Values estimated by a neural network for possibly hypothetical materials (not simulated directly).

Calculations on I on Te's site in AgCuHgSiTe4 (P1) with ML-DD-RSH-CAM (remark: further charges may be stable) yield an Ec − ε(0/+1) of 0.0 eV.

Calculations on K2LaAcO4 (P2/m) with ML-r2SCAN yield a calculated density of 5.4 g/cm3.

With ML-r2SCAN, we obtain for ZnMo2O7 (Cmcm) an elastic constant C11 of 109 GPa.

Calculations on Zr6Mn5Al9Ga6Au4 (Cm) with ML-r2SCAN yield a mean atomic volume of 17 Å3/atom.